# ML estimates for possibly hypothetical materials (not first-principles results)

With ML-DFT-r2SCAN, we obtain for CoGaAl (space group R3m) a lowest plasmon energy ħω_pl of 16.8 eV.